Rough figures, taken from calculations and perturbed at random.

The approximate DFT-HSE06 migration barrier for 3D diffusion for Si migration by the interstitial mechanism in AlAs (F-43m, zinc-blende, charge 0) (remark: At the highest saddle the closed shell isn't the lowest electronic state; If the spin changes on the way, to 2 unpaired electrons, the barrier in r2SCAN could be as low as 0.52 eV) is about 0.70 eV.
At the approximate DFT-r2SCAN level, the E_seg (relative to bulk GaAs) for interstitial Cu at the In0.25Ga0.75As/GaAs(001) interface (sheet concentration of 1.56×10¹⁴ atoms/cm²) is -0.20 eV.
Turning to Ge replacing Al, Ga or In at the interface of In0.5Al0.5As grown on (001) In0.5Ga0.5As (sheet concentration of 1.44×10¹⁴ atoms/cm²), the approximate DFT-r2SCAN ΔE (substituting for In in bulk In0.5Ga0.5As, relative to the main interface site) amounts to 0.0 eV.
Entry for substitutional Sn on the Si site at the GaP/Si(001) interface (sheet concentration of 1.69×10¹⁴ atoms/cm²): approximate DFT-HSE06 shift in band alignment of GaP with respect to silicon = 0.03 eV.
We consider a Σ5 (310) grain boundary in iridium with chlorine replacing the host atom at the spacious site, for which the approximate r2SCAN (Ansatz, on a learned potential's structure, mesh ang: 32) per-defect segregation energy is about -2.5 eV.
